Estimates, from a fitted model

Columns: ML-estimated bandgap [eV]; ML-estimated melting point [kelvins]; ML-estimated thermal conductivity [W/(m K)]; ML-estimated Debye temperature [K]; ML-estimated bulk modulus B [GPa]
Eu2ScCrO6 = 2.29, 2400, 4.27, 469, 165
Al0.14In1.86Se3 = 1.83, 1200, 1.02, 184, 32.7
Na4Mn0.04Sn0.96O4 = 2.84, 1200, 3.11, 377, 55
SeI2 = 1.52, 410, 0.84, 113, 10.3
Na4Mg0.9Mn0.1Si2Se6 = 2.59, 1000, 0.82, 228, 32.4
BaCu2Si0.2Sn0.8Se4 = 1.69, 1100, 0.68, 220, 45.8
Sb0.68Au0.32SeI = 1.40, 650, 0.54, 131, 18.4
Gd2S11Te4 = 1.50, 890, 1.07, 201, 30.0
Bi0.85V0.15PO4 = 2.82, 1300, 2.02, 356, 62
Fe0.53Cu0.47Al2O4 = 2.18, 1800, 6.0, 718, 200
Li2GeTe3 = 0.78, 770, 1.63, 164, 22.9
Ba2AsLaSe5 = 1.91, 1400, 0.54, 201, 41.2
Ga0.05B0.95N = 5.56, 1800, 66, 1229, 208
AgBiO0.08Te1.92 = 0.20, 890, 0.488, 154, 46.7
HgHS = 2.42, 510, 1.01, 137, 18.8
GeO0.86Te0.14 (No. 62) = 1.85, 960, 1.92, 280, 38.6
Cd0.99Be0.01S = 2.50, 1700, 10.0, 216, 61
CdO0.1Se0.9 = 1.62, 1400, 2.98, 181, 56
InSb0.13P0.87 = 1.04, 1200, 11.4, 280, 65
Rb2ZnGeS4 = 3.41, 1100, 1.11, 209, 23.6
K5ErHf6Te4S12 = 1.55, 1500, 1.06, 207, 38.5
Si2Bi2O7 = 3.87, 1300, 2.25, 362, 72
LiYSiS4 = 3.62, 1300, 1.70, 333, 47.0
Ca3Cu2S4Br2 = 1.96, 1200, 1.43, 259, 44.0